Output of a DFT surrogate for real and hypothetical materials (not first-principles results):

Calculations on hexagonal MoSe2(0001)/orthorhombic Ge2ON2(110) with ML-r²SCAN+rVV10 (remark: this method failed a lab check) yield a work of separation of 0.37 J/m².